# Predictions of a model fitted to DFT for known or invented materials (not calculations)

- TlVBr3 (P63/mmc): ML-r2SCAN+U+rVV10 and HSE06 birefringence δ 0.075
- Co3Ni2Ga8 (Cmmm): ML-DFT (r2SCAN) log-log slope of magnetic moment versus volume 5.33